To the reader: each result here is what a machine-learned model estimates the named functional would give, not a calculation or measurement. Some random noise has been added.

Checked the surrogate HSE06 pair binding energy for one Ru atom in an interstitial position and one S atom in place of a host O atom in adjacent positions in the HfSiO4 lattice (remark: all defects neutral) and got about 0.71 eV.
The value we adopt for the surrogate HSE06 pair dissociation energy (energy needed to split the neutral pair into isolated neutral defects) of the 1NN complex of Sc at a site normally held by Zn with interstitial W in crystalline InGaZnO4, with Ga and Zn ordered in rows is -0.03 eV.
This section concerns a substitutional La atom directly beside O substituting for C in diamond, whose pair binding strength (energy by which the neutral pair lies below its separate neutral constituents) in surrogate HSE06 is 6.1 eV.
The pairwise binding energy for the nearest-neighbour configuration of the C-on-O substitution and As at a site normally held by Al in α-Al2O3 (remark: all defects neutral), according to surrogate HSE06, is 5.8 eV.
When a vacant O site and a single Zr atom replacing Ge in adjacent positions in the quartz-type GeO2 lattice is treated with surrogate HSE06, the binding energy (drop in energy from two distant neutral defects to one neutral pair) is -0.2 eV.
